Estimated by a model fitted to DFT

According to estimated r²SCAN+rVV10, a CuAu(101)/palladium monosilicide (011) (MnP structure) stack (remark: this method has passed no lab check, and failed one on pairs that react) has a work of separation of 2.42 J/m².